Estimates, from a fitted model

ML-estimated linear thermal expansion coefficient [ppm/K]
Ti0.97Nb0.03 | 8.8
AsI5F6 (space group P-1) | 36.0
KInCr2S8 (space group C2/c) | 16.6
erbium holmium silicide Er0.7Ho0.3Si1.67 | 12.4
copper nickel oxide CuNi2O4 | 9.9
niobium cobalt arsenide NbCoAs | 10.4
La2Mo4O11 | 9.1
Ga2Er4Ge2S13 | 9.9
barium praseodymium tantalum oxide Ba2PrTaO6 | 7.4
silver lanthanum oxide AgLaO2 | 4.5
BBaOP | 11.8
SnBeMn2CaSb4 | 16.4
CrSiO4 | 7.4
TaB0.96Ti0.96 | 6.4
Sr0.9Ca0.1CS3 | 22.3
Sm2Sb2Fe | 13.0
GdTmS | 12.2
manganese molybdenum carbide MnMoC2 | 7.2
hafnium tin nitride Hf2SnN | 9.0
NbVO5 | 4.0
lanthanum silver telluride LaAgTe2 | 14.4
trifluoroarsine | 36.2
BaCsCl3 | 35.0
SmGe3N5 | 5.4
iron zirconium germanide Fe1.1Zr1.9Ge | 9.8
erbium aluminum carbide ErAlC | 9.3
CsTiAlS4 | 20.5
vanadium beryllium oxide V2BeO6 | 14.1